{"formula": "Sr2Mn4GaGe3", "sg": "P-4m2", "xc": "ML-r²SCAN", "small-sphere absorption in water over the 400–700 nm range [μm²/μm³]": 16}
{"formula": "orthorhombic Na2PtO2(011) on tetragonal BaTiO3(100)", "xc": "ML-r2SCAN+rVV10 with HSE06 band edges", "ΔEc (Na2PtO2 relative to BaTiO3) [eV]": 1.6}